The numbers that follow are not calculations or measurements: all are machine-learned estimates of what the specified method would give. Some random noise has been added.

Estimated r2SCAN puts the interfacial segregation energy for the O interstitial where HfMo2 meets Si(001) (remark: an idealized interface) at about -0.7 eV.
We report the estimated r2SCAN segregation energy per atom (most stable interface position minus a position inside the semiconductor) for the Mn_i defect at the boundary between Si(111) and a film of TiGe2 (remark: an idealized interface) as about -1.97 eV.
We report the estimated r2SCAN dopant segregation energy (positive if the dopant prefers the semiconductor interior to every interface site) for a single Zn atom replacing Ge at the buried interface of Al-covered Ge(001) (remark: an idealized interface) as -0.43 eV.
System: one Co atom in an interstitial position at the Si(001) face beneath a layer of RhGe (remark: an idealized interface); functional: estimated r2SCAN; bulk-to-interface segregation energy: about -1.9 eV.
We report the estimated r2SCAN bulk-to-interface segregation energy for In at a site normally held by Si in the interfacial region of TiPt8 (relaxed from COD 1522696)/Si(110) (remark: an idealized interface) as -2.0 eV.
The estimated r2SCAN best-site segregation energy for Ge on a host lattice site sitting between the ZrGe2 film and the Si(001) surface (remark: an idealized interface) is -0.29 eV.
Property: best-site segregation energy (interface minus semiconductor interior); system: the ZrSi2/Ge(111) heterointerface hosting a single H interstitial (remark: an idealized interface); estimated r2SCAN value: -1.38 eV.
Question: For Sb on a host lattice site where Tl meets Ge(110) (remark: an idealized interface), what is the minimum segregation energy (interface minus semiconductor interior, at the most favourable site) in estimated r2SCAN? Answer: -1.4 eV.
The estimated r2SCAN prediction for the bulk-to-interface segregation energy of Pt at an interstitial site at the Si(110) face beneath a layer of YZn (relaxed from COD 1541248) (remark: an idealized interface) is -2.6 eV.
For a system consisting of an extra Hf atom between lattice sites at the plane of contact between PtZn (relaxed from COD 1522602) and Si(001) (remark: an idealized interface), the estimated r2SCAN energy of segregation (dopant at the optimal interface site minus dopant in the semiconductor) is about -2.6 eV.
Method: estimated r2SCAN; property: segregation energy per dopant atom; structure: one Al atom in place of a host Si atom at the plane of contact between BaGe and Si(111) (remark: an idealized interface); value: about -1.09 eV.
According to estimated r2SCAN, the minimum segregation energy (interface minus semiconductor interior, at the most favourable site) for the Sn_Ge substitutional defect at the boundary between Ge(001) and a film of Ti5Ge3 (remark: an idealized interface) equals about -0.35 eV.
Checked the estimated r2SCAN dopant segregation energy for a substitutional Al atom at the interface that Si(111) forms with Os (remark: an idealized interface) and got -1.50 eV.
The best-site segregation energy (interface minus semiconductor interior) that estimated r2SCAN assigns to a single Mn interstitial at the plane of contact between amorphous SiO2 and Si(001) (remark: an idealized interface; a learned potential made the glass) is -0.14 eV.
